Surrogate-model predictions

ML-r²SCAN+rVV10 gives orthorhombic SrSn(001) on orthorhombic SrCaGe(001) (remark: this method failed a lab check: work of separation) a work of separation of 0.88 J m-2.
ML-r²SCAN+rVV10 gives Bi2O3(−101) with an Au(111) overlayer (remark: this method failed a lab check: a work of adhesion's change between two substrates) a work of separation of 0.76 J m-2.
ML-r²SCAN+rVV10 gives tetragonal Pd4Se(001) on pyrochlore La2Sn2O7(100) (remark: this method failed a lab check: work of separation) a work of separation of 2.03 J m-2.
ML-r²SCAN+rVV10 predicts that WO2(111) with a Ni(111) overlayer (remark: this method has passed no lab check, and failed one on pairs that react) has a work of separation of 2.19 J m-2.
ML-r²SCAN+rVV10 predicts that cubic BP(110) on trirutile MgSb2O6(100) has a work of separation of 3.51 J m-2.
ML-r²SCAN+rVV10 gives Fm-3m Th(100) on P63mc InN(10-10) (remark: this method failed a lab check: work of separation) a work of separation of 2.89 J m-2.
ML-r²SCAN+rVV10 gives P63/mmc Ru(0001) on P-3m1 La2O2S(0001) (remark: this method failed a lab check: work of separation) a work of separation of 1.37 J m-2.
ML-r²SCAN+rVV10 predicts that InTaO4(010) with a V(110) overlayer (remark: this method failed a lab check: a work of adhesion's change between two substrates) has a work of separation of 3.17 J m-2.
ML-r²SCAN+rVV10 predicts that C2/m NbTe2(20-1) on P-4m2 InGaSb2(100) [zincblende (110)] (remark: this method failed a lab check: work of separation) has a work of separation of 0.31 J m-2.
ML-r²SCAN+rVV10 predicts that C49 ZrSi2(010) on orthorhombic Sr3Sn2O7(100) (remark: this method failed a lab check: work of separation) has a work of separation of 1.18 J m-2.
ML-r²SCAN+rVV10 gives hexagonal NdGa2(0001) on β-W(100) a work of separation of 3.95 J m-2.
ML-r²SCAN+rVV10 gives hexagonal ZrB2(11-20) on rock-salt NaI(110) (remark: this method failed a lab check: work of separation) a work of separation of 0.78 J m-2.